Rough figures, taken from calculations and perturbed at random

Within approximate r2SCAN, the +3 state of the P interstitial in ZnO (wurtzite) (remark: In r2SCAN a form with the displaced host atom further from the guest, or the host further rearranged, lies up to 0.3 eV below the lowest compact form; At the lowest form or the saddle a carrier is only weakly bound, and spreads over much of the supercell) is found to have an energy barrier for diffusion (excluding formation) (within the (0 0 1) plane) of 1.61 eV.
The Br interstitial in charge state +1 in AlN (wurtzite) was studied in approximate r2SCAN (remark: In r2SCAN another form that isn't compact lies up to 0.2 eV below the one that the barrier counts from), where its energy barrier for diffusion (excluding formation) (in all three dimensions) equals 1.22 eV.
Within approximate r2SCAN, Mn migration by the interstitial mechanism in GeO2 in P42/mnm (rutile, charge +3, unpaired electrons: 4) is found to have a migration barrier (along [0 0 1]) of 0.26 eV.
Within approximate HSE06, the +2 state of Hf in interstitial configuration in Sc2O3 in Ia-3 (bixbyite, unpaired electrons: 2) is found to have an energy barrier for diffusion (excluding formation) (in all three dimensions) of 2.43 eV.
Within approximate r2SCAN, the interstitial Au atom, q = -1 in cubic BN is found to have a migration barrier (in all three dimensions) of 4.72 eV.
Ru-site Ni with an adjacent Ru vacancy in Ru in P63/mmc (hcp) was studied in approximate r2SCAN, where its rate-limiting migration barrier (in all three dimensions) equals 2.42 eV.
Ag atom at an interstitial site [+2] in TiO2 (anatase, unpaired electrons: 1) was studied in approximate r2SCAN, where its migration energy (in all three dimensions) equals 1.05 eV.
Interstitially diffusing Ru, q = +2 in zircon, ZrSiO4 was studied in approximate r2SCAN (remark: At the highest saddle the closed shell isn't the lowest electronic state; If the spin changes on the way, to 2 unpaired electrons, the barrier in r2SCAN could be as low as 1.82 eV; If the spin changes on the way, to 2 unpaired electrons, the barrier in HSE06 could be as low as 1.93 eV), where its long-range migration barrier (along [0 0 1]) equals 2.02 eV.
The interstitial B atom in TiC in Fm-3m (rock-salt) was studied in approximate r2SCAN, where its migration barrier (in all three dimensions) equals 1.15 eV.
As_int in the +1 charge state in ZnS (zinc-blende) was studied in approximate r2SCAN, where its migration barrier (in all three dimensions) equals 0.98 eV.
He_i carrying total charge 0 in CaF2 (fluorite-type) was studied in approximate HSE06, where its migration barrier (in all three dimensions) equals 1.29 eV.
Cl atom at an interstitial site [+1] in 4H-SiC was studied in approximate HSE06, where its long-range migration barrier (within the (0 0 1) plane) equals 2.29 eV.
N migration by the vacancy mechanism in Al2O3 in R-3c (corundum, on O's site, paired with a vacancy of O, charge -1) was studied in approximate HSE06 (remark: At the highest saddle the closed shell isn't the lowest electronic state), where its hopping barrier for long-range diffusion (in all three dimensions) equals 5.06 eV.
Migration of interstitial nickel in CdTe in F-43m (zinc-blende, charge +1, unpaired electrons: 1) was studied in approximate r2SCAN (remark: The search reached its limit of time before it had tried every likely hop, so a lower path is likelier than usual), where its activation energy for migration (in all three dimensions) equals 0.04 eV.
The +4 state of mobile interstitial Hf in Y2O3 in Ia-3 (bixbyite) was studied in approximate HSE06 (remark: r2SCAN's barrier changed by -0.49 eV from the smaller supercell to the larger, so it may not be converged in the cell's size; In r2SCAN a form with the displaced host atom further from the guest, or the host further rearranged, lies up to 0.4 eV below the lowest compact form), where its hopping barrier for long-range diffusion (in all three dimensions) equals 1.77 eV.
Within approximate r2SCAN, the Si_Y–V_Y complex [-2] in YOF (rhombohedral) is found to have a long-range migration barrier (within the (0 0 1) plane) of 2.99 eV.
Within approximate HSE06, Mn(i) in charge state +2 in zinc-blende GaSb (unpaired electrons: 5) is found to have a long-range migration barrier (in all three dimensions) of 0.57 eV.
Within approximate HSE06, Cu migration by the interstitial mechanism in YF3 in Pnma (orthorhombic, charge +2, unpaired electrons: 1) is found to have an energy barrier for diffusion (excluding formation) (along [0 1 0]) of 1.54 eV.
Within approximate r2SCAN, As_Si–V_Si pair in orthorhombic NiSi is found to have a long-range migration barrier (along [0 1 0]) of 0.89 eV.
Vacancy-assisted Cl on O sites (with V_O) [+3] in HfSiO4 in I41/amd (zircon-type) was studied in approximate HSE06, where its kinetic barrier to long-range diffusion (in all three dimensions) equals 3.23 eV.
Within approximate r2SCAN, the Zn_Al-V_Al pair, q = -4 in AlAs (zinc-blende) (remark: The guest and the vacancy have formal charges of one sign, so they may repel, and be kept together only by the definition) is found to have a migration energy (in all three dimensions) of 1.72 eV.
The +1 state of Au(i) in SnO2 in P42/mnm (rutile) was studied in approximate HSE06, where its hopping barrier for long-range diffusion (along [0 0 1]) equals 0.39 eV.
Ti interstitial carrying total charge +2 in HfO2 in Pca21 (polar orthorhombic, unpaired electrons: 2) was studied in approximate r2SCAN (remark: r2SCAN's barrier changed by +0.40 eV from the smaller supercell to the larger, so it may not be converged in the cell's size; If the spin changes on the way, to 0 unpaired electrons, the barrier in r2SCAN could be as low as 2.57 eV), where its migration barrier (along [0 0 1]) equals 2.97 eV.
The +2 state of mobile interstitial Zn in MoS2 (bulk 2H) was studied in approximate r2SCAN, where its migration barrier (within the (0 0 1) plane) equals 0.92 eV.
Within approximate HSE06, F atom at an interstitial site in charge state -1 in MgO in Fm-3m (rock-salt) is found to have an activation energy for migration (in all three dimensions) of 0.78 eV.
Within approximate r2SCAN, the +3 state of Sb_int in tetragonal SrTiO3 (remark: At the highest saddle the closed shell isn't the lowest electronic state) is found to have a migration barrier (in all three dimensions) of 2.61 eV.
Within approximate r2SCAN, diffusing Hf interstitials in charge state +4 in bixbyite In2O3 (remark: In r2SCAN a form with the displaced host atom further from the guest, or the host further rearranged, lies up to 0.9 eV below the lowest compact form) is found to have a migration barrier (in all three dimensions) of 1.77 eV.
Within approximate r2SCAN, K migration by the interstitial mechanism in Si3N4 in P63/m (β-phase, charge +1) is found to have a kinetic barrier to long-range diffusion (along [0 0 1]) of 0.69 eV.
S on the P site paired with a P vacancy carrying total charge +2 in InP (zinc-blende) was studied in approximate r2SCAN (remark: The guest and the vacancy have formal charges of one sign, so they may repel, and be kept together only by the definition), where its migration energy (in all three dimensions) equals 2.21 eV.